# Values estimated by a neural network

ML-r²SCAN run on Sr4SeBr2O4F8 (space group I-4m2, tetragonal) finished: density of states effective mass of holes = 10.2 m₀
ML-r²SCAN run on BaS2O7 (space group P-1) finished: density of states effective mass of holes = 17.2 m₀
ML-r2SCAN+U+rVV10 run on RaMoF6 (space group C2/m, monoclinic) finished: density of states effective mass of holes = 14.9 m₀
ML-r2SCAN+rVV10 run on CdBiPO4 (space group P1, triclinic) finished: density of states effective mass of holes = 2.51 m₀